{"formula": "amorphous Hf37Al29Nb25Ti9 oxide", "xc": "ML-r²SCAN+rVV10", "remark": "a learned potential made the glass", "material density [g/cm³]": 6.1}
{"formula": "a-Ge15Te10Se54S21", "xc": "ML-r²SCAN+rVV10", "remark": "a learned potential made the glass", "material density [g/cm³]": 4.0}
{"formula": "a-(Al2O3)0.67(La2O3)0.18(Y2O3)0.15", "xc": "ML-r²SCAN+rVV10", "remark": "a learned potential made the glass", "material density [g/cm³]": 4.2}
{"formula": "amorphous 71SiO2·29WO3", "xc": "ML-r²SCAN+rVV10", "remark": "a learned potential made the glass", "material density [g/cm³]": 3.4}
{"formula": "amorphous Al72Hf15Ta13 oxide", "xc": "ML-r²SCAN+rVV10", "remark": "a learned potential made the glass", "material density [g/cm³]": 5.3}
{"formula": "a-Si0.83Al0.12Hf0.05O0.89N0.7", "xc": "ML-r²SCAN+rVV10", "remark": "a learned potential made the glass", "material density [g/cm³]": 3.1}
{"formula": "W73Ti16Al11 metallic glass", "xc": "ML-r²SCAN", "remark": "a learned potential made the glass", "material density [g/cm³]": 14.9}
{"formula": "amorphous Co74P18B4Zr4", "xc": "ML-r²SCAN", "remark": "a learned potential made the glass", "material density [g/cm³]": 8.0}